Surrogate-model predictions

When B-terminated TiB2(0001) covered by CoAl(110) is calculated with surrogate r2SCAN+rVV10 (remark: this method has passed no lab check, and failed one on pairs that react), the work of separation is 4.6 J/m².
When Fm-3m BaF2(111) on Fd-3m ZnAl2O4(111) is calculated with surrogate r2SCAN+rVV10, the work of separation is 1.6 J/m².
When Pm-3m PrHg(111) on P6222 NbSi2(0001) is calculated with surrogate r2SCAN+rVV10, the work of separation is 2.3 J/m².
When I41md TaP(001) on R-3m AgInO2(01-12) is calculated with surrogate r2SCAN+rVV10 (remark: this method failed a lab check: work of separation), the work of separation is 3.2 J/m².